At the ML-r2SCAN+U and HSE06 level, Ag3 Co2 F7 in C2 shows a highest longitudinal piezoelectric coefficient g of 87 mV m/N.